Approximate values from a learned model for real and hypothetical materials:

* Ga2CdMg4Cs2P6 [P-4m2]: ML-r²SCAN+rVV10 estimated minimum direct band gap 1.26 eV
* Sr3Ge4Te5 [R-3m]: ML-r²SCAN+rVV10 magnetization M 0.000 μB per atom
* GdMnC2 [Cmcm]: ML-r²SCAN d ln μ/d ln V of the magnetic moment μ 0.30
* hexagonal ZrB2(11-20)/cubic ScSe(100) stack: ML-r²SCAN+rVV10 shortest interfacial contact distance 2.30 Å